Estimates, from a fitted model

ML-estimated lattice constant a [Å]
SnZr3N (#221): 4.570
Nb0.75Ti0.25 (#229): 3.560
Ni45Co5Mn38.18In11.82 (#225): 5.861
Co3Sn1.47In0.53S2 (#166): 5.385
Co2SiNi (#225): 5.627
ZnSn2(CN)6 (P-3): 8.29
SnCrBaP3O12 (#148): 7.77
Mn2CoHf6 (#189): 7.32
Mg0.66Ti0.34N (Fm-3m): 4.525
MgPtNd4 (#216): 14.11
Cs11P10 (#139): 8.45
Mg0.1Cu0.4Co0.005Cd0.495B2O4 (#227): 10.57
WFeGd3O9 (#173): 7.74
Ir4InKO8 (#216): 9.41
Ga16Ho8Ge30 (#223): 7.54
PbK6O5 (#107): 8.35